## RuP₂As₇ (No. 43)
ML-r²SCAN+U and HSE06 results
largest thickness coupling k2: 0.37 %

## Si₁₇C₁₈ (No. 146)
ML-DFT-r2SCAN results
largest thickness coupling k2: 0.03 %

## MgSi5P2 (P-4m2)
ML-r²SCAN+rVV10 and r²SCAN results
largest thickness coupling k2: 0.07 %

## Ag3Ga3GeSe8 (P-4)
ML-r²SCAN+rVV10 and r²SCAN results
largest thickness coupling k2: 0.56 %